Within ML-DFT (r2SCAN), the (100) surface of Sc5PtAu4 (P4/mmm) is found to have a surface energy of 1.49 J/m².